Machine-learning estimates, not calculations

formula  method  remark  result
TaN (10-11) [P-6m2]/cubic GaAs (110) interface  surrogate r2SCAN+rVV10  this method failed a lab check: work of separation  interface separation energy 2.69 J m⁻²
wolframite-type ZnWO$_4$ (110)/orthorhombic PdF$_4$ (110) interface  surrogate r2SCAN+rVV10  -  interface separation energy 1.21 J m⁻²
cubic Laves phase HfMo$_2$ (100)/cubic BaO (100) interface  surrogate r2SCAN+rVV10  this method failed a lab check: work of separation  interface separation energy 2.33 J m⁻²
cubic CsBr (110)/orthorhombic GdAlO$_3$ (001) interface  surrogate r2SCAN+rVV10  -  interface separation energy 0.44 J m⁻²
Pm-3m TmIn3(111) on Fd-3m ZrW2(111)  surrogate r2SCAN+rVV10  -  interface separation energy 3.74 J m⁻²
trigonal Ti$_6$O (0001)/trigonal Li$_2$ZrF$_6$ (10-10) interface  surrogate r2SCAN+rVV10  this method failed a lab check: work of separation  interface separation energy 0.73 J m⁻²
cubic Pd$_{16}$S$_7$ (110)/cubic YIr$_2$ (110) interface  surrogate r2SCAN+rVV10  -  interface separation energy 3.57 J m⁻²
A15 Cr$_3$Si (100)/trigonal Ni$_2$In$_3$ (01-11) interface  surrogate r2SCAN+rVV10  -  interface separation energy 2.93 J m⁻²
interface between Sr (001) and rhombohedral perovskite-type LaAlO$_3$ (11−20)  surrogate r2SCAN+rVV10  this method failed a lab check: a work of adhesion's change between two substrates  work of interfacial separation per unit area 0.92 J m⁻²
Cmce CoGe2(110) on Im-3m Ta(110)  surrogate r2SCAN+rVV10  -  interface separation energy 4.58 J m⁻²
Ni(111) on CaWO4(001) (scheelite structure)  surrogate r2SCAN+rVV10  this method failed a lab check: a work of adhesion's change between two substrates  work of interfacial separation per unit area 0.92 J m⁻²
cubic NbC (100)/hexagonal Ti$_2$AlC (0001) interface  surrogate r2SCAN+rVV10  -  interface separation energy 4.09 J m⁻²
hexagonal PtSb (10-10)/orthorhombic CoGe$_2$ (110) interface  surrogate r2SCAN+rVV10  -  interface separation energy 1.64 J m⁻²
delafossite PtCoO$_2$ (01-12)/orthorhombic Ag$_2$SiO$_3$ (010) interface  surrogate r2SCAN+rVV10  this method failed a lab check: work of separation  interface separation energy 1.18 J m⁻²
interface between CuZn (110) and rutile-type IrO$_2$ (101)  surrogate r2SCAN+rVV10  this method has passed no lab check, and failed one on pairs that react  work of interfacial separation per unit area 2.54 J m⁻²
tetragonal HfH$_2$ (101)/monoclinic InGa$_3$N$_4$ (010) [wurtzite (11-20)] interface  surrogate r2SCAN+rVV10  this method failed a lab check: work of separation  interface separation energy 2.37 J m⁻²
NaCl-type ThP (100)/tetragonal SnF$_4$ (001) interface  surrogate r2SCAN+rVV10  this method failed a lab check: work of separation  interface separation energy 1.66 J m⁻²
tetragonal Nb$_3$B$_2$ (100)/monoclinic TaS$_3$ (10-2) interface  surrogate r2SCAN+rVV10  -  interface separation energy 2.61 J m⁻²
Pnma Ni3B(010) on Pnnm FeAs2(001)  surrogate r2SCAN+rVV10  this method failed a lab check: work of separation  interface separation energy 3.64 J m⁻²
hexagonal Pt$_2$Ge (10-10)/trigonal TiS$_2$ (0001) interface  surrogate r2SCAN+rVV10  this method failed a lab check: work of separation  interface separation energy 1.04 J m⁻²
hexagonal LaGa$_2$ (0001)/trigonal Li$_2$CeP$_2$ (0001) interface  surrogate r2SCAN+rVV10  this method failed a lab check: work of separation  interface separation energy 2.04 J m⁻²
P-62m NaO(10-10) on P-4m2 CdZnTe2(112) [zincblende (110)]  surrogate r2SCAN+rVV10  -  interface separation energy 0.97 J m⁻²
interface between Y (0001) and FeB-type ZrSi (210)  surrogate r2SCAN+rVV10  this method has passed no lab check, and failed one on pairs that react  work of interfacial separation per unit area 2.5 J m⁻²
MoSi2-type OsAl$_2$ (001)/half-Heusler YPtSb (110) interface  surrogate r2SCAN+rVV10  -  interface separation energy 2.35 J m⁻²